Surrogate-model predictions

ML-predicted r2SCAN+rVV10 run on P21/m MoTe2(001) on Pmn21 AgCd2GaS4(100) (remark: this method failed a lab check: work of separation) finished: work of separation = 0.32 J/m^2
ML-predicted r2SCAN+rVV10 run on Fm-3m Ni(100) on Pnma BaCl2(001) (remark: this method failed a lab check: work of separation) finished: work of separation = 0.73 J/m^2
ML-predicted r2SCAN+rVV10 run on Pm-3m ZrIr3(100) on Pnma SrSnO3(001) (remark: this method failed a lab check: work of separation) finished: work of separation = 2.68 J/m^2
ML-predicted r2SCAN+rVV10 run on Ba2Nb5O9(001)/WN(10-10) finished: work of separation = 2.62 J/m^2